ML-DFT (r2SCAN) predicts that Zr4YAs4 (I4/m, No. 87) (remark: probably metallic, and in good metals electrons carry most of the heat) has a κ_min of 0.79 W m-1 K-1. ML-DFT (r2SCAN) predicts that Au3AgLa2 (Imm2, No. 44) (remark: probably metallic, and in good metals electrons carry most of the heat) has a κ_min of 0.35 W m-1 K-1. ML-DFT (r2SCAN) predicts that Cu20Cr6Nb18Mg3Sb (C2, No. 5) (remark: probably metallic, and in good metals electrons carry most of the heat) has a κ_min of 1.0 W m-1 K-1. ML-DFT (r2SCAN) gives VTi4C4 (I4/m, No. 87) (remark: probably metallic, and in good metals electrons carry most of the heat) a κ_min of 2.3 W m-1 K-1. ML-DFT (r2SCAN) gives Ir4CrB3 (R-3m, No. 166) (remark: probably metallic, and in good metals electrons carry most of the heat) a κ_min of 1.2 W m-1 K-1. ML-r2SCAN+U predicts that IrCoPr2O6 (P2_1/c, No. 14) has a κ_min of 1.1 W m-1 K-1. ML-r2SCAN+rVV10 predicts that C13H14CrBrN2O4Te2 (P-1) has a κ_min of 0.63 W m-1 K-1. ML-r2SCAN+rVV10 predicts that Sn5ZrTe6 (P4_12_12, No. 92) has a κ_min of 0.39 W m-1 K-1.